Estimates for ideal, clean interfaces

P63/mmc Nb2AlC(0001) on Pm-3m VRh3(100) by surrogate r²SCAN+rVV10 -> work of separation 5.81 J/m²
Pm-3m RbGeI3(100) on Fm-3m BaTe(100) by surrogate r²SCAN+rVV10 -> work of separation 0.33 J/m²